Compound  Space group  Functional  Remark  Result
Ni₆Cd₂TlSn₂ (10-11)  R-3m, rhombohedral  ML-r²SCAN  -  E_surf 1.03 J m⁻²
amorphous Se₀.₅As₀.₃Si₀.₁₅Te₀.₀₅  -  ML-r2SCAN with HSE06's shift  a learned potential made the glass; this method failed a lab check  estimated optical band gap Eg from the Tauc plot 1.63 eV